| crystal | functional | remark | estimated optical band gap (Tauc) [eV] |
|---|---|---|---|
| amorphous 63Y2O3·37Al2O3 | ML-r2SCAN with HSE06's shift | a learned potential made the glass; this method failed a lab check | 5.5 |
| amorphous B0.51Si0.41Zr0.05Al0.03O0.829N0.6 | ML-r2SCAN with HSE06's shift | a learned potential made the glass; this method failed a lab check | 4.4 |